Ca2Al5Mo4Pt5 (No. 109) / ML-r²SCAN / elastic shear modulus: 63 GPa
Hf2Se9 (No. 2), point defect N_Se / ML-HSE06 (remark: further charges may be stable) / acceptor level (0/-) above E_v: 0.8 eV
non-crystalline Se38S26Si24Ge12 / an ML model of a learned potential / ρ: 2.8 g/cc
BaCu4Se3 (No. 63), evaluated at temperature T = 300 K / ML-r²SCAN+rVV10 / lattice thermal conductivity without isotope scattering: 0.9 W/m·K